# Values estimated by a neural network for materials that may not exist

We ran ML-DFT (r2SCAN) on Y2RhZn (space group Fm-3m) and found that its formation energy is -0.61 eV per atom.
We ran ML-DFT (r2SCAN) on Ca4MgO10C10 (space group P3m1) and found that its predicted band gap is 2.84 eV.